ZnMgCa<sub>4</sub>Ge<sub>4</sub>O<sub>14</sub> (space group #2) was studied in ML-r²SCAN shifted to the HSE06 gap, where its energy at which direct absorption first reaches 10 per micrometre equals 6.12 eV. Pb<sub>3</sub>Mg<sub>2</sub>Cs<sub>10</sub>I<sub>20</sub> (space group #2) was studied in ML-r²SCAN+rVV10 shifted to the HSE06 gap, where its energy at which direct absorption first reaches 10 per micrometre equals 3.95 eV. AlSeO<sub>4</sub>F (space group #2) was studied in ML-r²SCAN shifted to the HSE06 gap, where its energy at which direct absorption first reaches 10 per micrometre equals 7.17 eV. C<sub>20</sub>H<sub>28</sub>Na<sub>2</sub>O<sub>26</sub>Zn (space group #12) was studied in ML-r²SCAN+rVV10 shifted to the HSE06 gap, where its energy at which direct absorption first reaches 10 per micrometre equals 3.95 eV. WCu<sub>2</sub>Tm<sub>8</sub>K<sub>2</sub>O<sub>19</sub> (space group #1) was studied in ML-r²SCAN shifted to the HSE06 gap, where its energy at which direct absorption first reaches 10 per micrometre equals 2.73 eV. Within ML-r²SCAN+rVV10 shifted to the HSE06 gap, BiSr<sub>6</sub>Sb<sub>2</sub>As (space group #14) is found to have an energy at which direct absorption first reaches 10 per micrometre of 1.98 eV. K<sub>2</sub>Mg<sub>2</sub>CsCl<sub>7</sub> (space group #12) was studied in ML-r²SCAN+rVV10 shifted to the HSE06 gap, where its energy at which direct absorption first reaches 10 per micrometre equals 7.45 eV. ScYLi<sub>2</sub>S<sub>4</sub> (space group #10) was studied in ML-r²SCAN shifted to the HSE06 gap, where its energy at which direct absorption first reaches 10 per micrometre equals 3.72 eV. Within ML-r²SCAN+rVV10 shifted to the HSE06 gap, C5H5FeIN3O (space group C2/c) is found to have an energy at which direct absorption first reaches 10 per micrometre of 2.85 eV. NbSc<sub>2</sub>SrO<sub>6</sub> (space group #1) was studied in ML-r²SCAN+U shifted to the HSE06 gap, where its energy at which direct absorption first reaches 10 per micrometre equals 2.55 eV. TlSbAsPSe<sub>6</sub> (space group #99) was studied in ML-r²SCAN+rVV10 shifted to the HSE06 gap, where its energy at which direct absorption first reaches 10 per micrometre equals 2.06 eV. Within ML-r²SCAN shifted to the HSE06 gap, NbScCeLa<sub>3</sub>N<sub>7</sub> (space group #166) is found to have an energy at which direct absorption first reaches 10 per micrometre of 2.08 eV. Y(NO3)3 (space group R3) was studied in ML-r²SCAN shifted to the HSE06 gap, where its energy at which direct absorption first reaches 10 per micrometre equals 5.88 eV. MgSr<sub>2</sub>Si<sub>2</sub>O<sub>7</sub> (space group #15) was studied in ML-r²SCAN shifted to the HSE06 gap, where its energy at which direct absorption first reaches 10 per micrometre equals 7.80 eV. Within ML-r²SCAN+rVV10 shifted to the HSE06 gap, MgHgSeS (space group #160) is found to have an energy at which direct absorption first reaches 10 per micrometre of 2.61 eV. Cu<sub>2</sub>Fe<sub>2</sub>La<sub>2</sub>SbS<sub>8</sub> (space group #14) was studied in ML-r²SCAN shifted to the HSE06 gap, where its energy at which direct absorption first reaches 10 per micrometre equals 1.94 eV.